Machine-learning estimates, not calculations

tetragonal CrO<sub>2</sub> (110)/orthorhombic Nb<sub>2</sub>C (201) junction by ML-r2SCAN+rVV10 -> ideal work of separation 3.53 J/m²
P63/mmc Mg(10-11) on P6/mmm BaAg5(10-10) by ML-r2SCAN+rVV10 -> ideal work of separation 1.69 J/m²
tetragonal MoO<sub>2</sub> (101)/rhombohedral LiPb (01-12) junction by ML-r2SCAN+rVV10 -> ideal work of separation 1.74 J/m²
tetragonal CrO<sub>2</sub> (110)/body-centered cubic Nb (110) junction by ML-r2SCAN+rVV10 -> ideal work of separation 3.9 J/m²